Machine-learning estimates, not calculations

Calculations on V<sub>C</sub>-mediated Cr<sub>C</sub> diffusion in 4H-silicon carbide (space group P6<sub>3</sub>mc, no. 186) (2- charge state) with ML-r2SCAN yield a migration barrier of 4.2 eV.